Gd3Hf2N3Ni2 (I4/mmm); ML-r²SCAN; room-temperature resistivity 37.5 μΩ cm
Cr3NNb3SiY (P-3m1); ML-PBEsol; predicted band gap 0.00 eV
CuN4PdS2 (Pna21); ML-r²SCAN; electronic part of the relative permittivity at the r²SCAN level 9.4
Ce2Rb3Te6Y (C2/m); ML-r2SCAN+rVV10; me* 16.3 m₀